Estimates, from a fitted model

Each compound, then its ML-estimated enthalpy of formation ΔH_f [eV per atom]
BaBi₂Ge₃O₁₀: -1.92
BaErH7I2O5: -1.69
Cd₄RbS₇TlZn₂: -0.85
O₄Pt₂Si: -1.50
AuCl₄Cs: -1.09
Ga₁.₀₆Bi₀.₉₄Se₀.₀₆: -0.08
C₃Fe₂: 0.18
Br₃CdK: -1.48
As₂F₂O₆Zr: -2.30
O₄Pd₂Si: -1.66
Hg2ReO4: -1.15
CoCBr6: -0.30
Ga2CuBr8: -0.89
RbIn5S8: -0.87
Rb10C4O11: -1.78
GaKMo₂O₈: -2.10